Surrogate-model predictions

{"formula": "P6/mmm NbAu2(10-10) on P4/mmm MnIr(110)", "xc": "ML-predicted r2SCAN+rVV10", "W_sep [J/m^2]": 4.55}
{"formula": "CdTe(100) covered by ZnSnSb2(100)", "xc": "ML-predicted r2SCAN+rVV10", "W_sep [J/m^2]": 0.92}
{"formula": "K3P(10-10) covered by ZnWO4(110)", "xc": "ML-predicted r2SCAN+rVV10", "W_sep [J/m^2]": 0.9}
{"formula": "Mg3Sb2(10-11) covered by Nb5Se4(110)", "xc": "ML-predicted r2SCAN+rVV10", "remark": "this method failed a lab check: work of separation", "W_sep [J/m^2]": 0.56}
{"formula": "Ti5Si4(001) covered by Nb5B6(010)", "xc": "ML-predicted r2SCAN+rVV10", "W_sep [J/m^2]": 4.3}
{"formula": "CuPd(110) on TiSi-ended Ti5Si3(10−11) (Mn5Si3 structure)", "xc": "ML-predicted r2SCAN+rVV10", "remark": "this method has passed no lab check, and failed one on pairs that react", "W_sep [J/m^2]": 3.78}
{"formula": "CuGaO2(01-12) covered by Co2Al9(001)", "xc": "ML-predicted r2SCAN+rVV10", "remark": "this method failed a lab check: work of separation", "W_sep [J/m^2]": 1.81}
{"formula": "BiOBr(001) covered by CuAl2(101)", "xc": "ML-predicted r2SCAN+rVV10", "remark": "this method failed a lab check: work of separation", "W_sep [J/m^2]": 0.26}
{"formula": "Ca3GeO(011) covered by CoSi2(111)", "xc": "ML-predicted r2SCAN+rVV10", "remark": "this method failed a lab check: work of separation", "W_sep [J/m^2]": 2.52}
{"formula": "Au(001) on top of ScPO4(100)", "xc": "ML-predicted r2SCAN+rVV10", "remark": "this method failed a lab check: a work of adhesion's change between two substrates", "W_sep [J/m^2]": 0.53}
{"formula": "Pnma Co2Si(001) on I41/amd ThSiO4(110)", "xc": "ML-predicted r2SCAN+rVV10", "remark": "this method failed a lab check: work of separation", "W_sep [J/m^2]": 1.19}
{"formula": "HfTe3(001) covered by Ta(110)", "xc": "ML-predicted r2SCAN+rVV10", "W_sep [J/m^2]": 2.11}
{"formula": "Cu6Sn5(100) covered by Mo5Si3(100)", "xc": "ML-predicted r2SCAN+rVV10", "W_sep [J/m^2]": 3.23}
{"formula": "RbDyS2(0001) covered by PtSb(10-10)", "xc": "ML-predicted r2SCAN+rVV10", "remark": "this method failed a lab check: work of separation", "W_sep [J/m^2]": 0.29}
{"formula": "ScB12(111) covered by LiGa(111)", "xc": "ML-predicted r2SCAN+rVV10", "W_sep [J/m^2]": 2.63}
{"formula": "ZrOS(110) covered by cubic La2O3(110)", "xc": "ML-predicted r2SCAN+rVV10", "W_sep [J/m^2]": 2.01}
{"formula": "CuZn(110) on TaN(11−20) (ε-TaN structure)", "xc": "ML-predicted r2SCAN+rVV10", "remark": "this method has passed no lab check, and failed one on pairs that react", "W_sep [J/m^2]": 1.86}
{"formula": "AgCl(100) covered by Cu2WS4(001)", "xc": "ML-predicted r2SCAN+rVV10", "W_sep [J/m^2]": 0.54}
{"formula": "InF3(0001) covered by MgAl2Se4(0001)", "xc": "ML-predicted r2SCAN+rVV10", "W_sep [J/m^2]": 0.17}
{"formula": "AgCl(110) covered by ZrMo2(110)", "xc": "ML-predicted r2SCAN+rVV10", "remark": "this method failed a lab check: work of separation", "W_sep [J/m^2]": 2.66}
{"formula": "SiGe(110) covered by NiF2(110)", "xc": "ML-predicted r2SCAN+rVV10", "W_sep [J/m^2]": 1.09}
{"formula": "Pm-3m NbIr3(111) on P6222 NbSi2(0001)", "xc": "ML-predicted r2SCAN+rVV10", "W_sep [J/m^2]": 5.2}
{"formula": "VH2(111) covered by AlB2(10-11)", "xc": "ML-predicted r2SCAN+rVV10", "W_sep [J/m^2]": 2.3}
{"formula": "Pm-3m TiRu(110) on Cmc21 Si2N2O(110)", "xc": "ML-predicted r2SCAN+rVV10", "remark": "this method failed a lab check: work of separation", "W_sep [J/m^2]": 2.76}
{"formula": "P63/mmc ZrNi3(0001) on F-43m CdTe(111)B", "xc": "ML-predicted r2SCAN+rVV10", "remark": "this method failed a lab check: work of separation", "W_sep [J/m^2]": 1.92}
{"formula": "β-W(110) covered by Ti2AlN(0001)", "xc": "ML-predicted r2SCAN+rVV10", "W_sep [J/m^2]": 5.31}
{"formula": "Cr(110) on B-ended ReB2(0001) (rhenium diboride structure)", "xc": "ML-predicted r2SCAN+rVV10", "remark": "this method has passed no lab check, and failed one on pairs that react", "W_sep [J/m^2]": 4.43}
{"formula": "SrSn2As2(0001) covered by CoGa3(111)", "xc": "ML-predicted r2SCAN+rVV10", "W_sep [J/m^2]": 0.99}
{"formula": "La2TiO5(001) covered by LaMg(110)", "xc": "ML-predicted r2SCAN+rVV10", "remark": "this method failed a lab check: work of separation", "W_sep [J/m^2]": 1.92}
{"formula": "P63/mmc Hf3Al3C5(0001) on R-3 MgTiO3(0001)", "xc": "ML-predicted r2SCAN+rVV10", "remark": "this method failed a lab check: work of separation", "W_sep [J/m^2]": 2.19}
{"formula": "TaN(11-20) [P-6m2] covered by HoHg(110)", "xc": "ML-predicted r2SCAN+rVV10", "W_sep [J/m^2]": 3.43}
{"formula": "P6/mmm CoSn(20-21) on P63/mmc Ti3AlC2(0001)", "xc": "ML-predicted r2SCAN+rVV10", "W_sep [J/m^2]": 3.88}